ML-r2SCAN gives Na6CdGe2 (C2/m) a bare plasma frequency ωpl of 1.3 eV.